Surrogate-model predictions

According to estimated HSE, Ba on Hf's site next to interstitial N in monoclinic HfO2 [P21/c] has an Eb for Ba_Hf[0] + N_i[3+] → (Ba_Hf–N_i)[3+] (isolated defects minus complex) of 1.14 eV.